Estimates from a network trained on simulations for known or invented materials (not calculations).

Calculations on a (111) slab of InIr3 in Pm-3m with ML-RPBE yield a nitrogen adsorption energy calculated with the RPBE functional of -0.23 eV.
With ML-RPBE, we obtain for a (11-1) slab of Tl2Si2O7 in C2/c an oxygen adsorption energy calculated with the RPBE functional of 3.51 eV.
With ML-RPBE, we obtain for a (115) slab of TaRhGa2 in P4/mmm a CO adsorption energy (RPBE) of -1.57 eV.
Calculations on a (001) slab of Ti3AuO in Cmcm with ML-RPBE yield a NH3 adsorption energy (RPBE) of -0.98 eV.
Calculations on a (010) slab of CuSn3S4 in P-1 with ML-RPBE yield an oxygen adsorption energy calculated with the RPBE functional of 1.40 eV.
Calculations on the (010) surface of Zr2Be2In in Cmmm with ML-RPBE yield an OH adsorption energy (RPBE) of -1.69 eV.
With ML-DFT (r2SCAN), we obtain for a (10-10) slab of LaSrAl in P-62m an E_ad of F using r²SCAN of -3.17 eV.
With ML-DFT (r2SCAN), we obtain for a (105) slab of ScCu2B2 in I4/mmm a ΔE_CO* (r2SCAN) of -1.89 eV.